Machine-learning estimates, not calculations

We ran estimated r²SCAN+rVV10 on the CsAuCl₃ (112)/AlNbO₄ (110) interface and found that its work of separation W_sep is 0.48 J m⁻².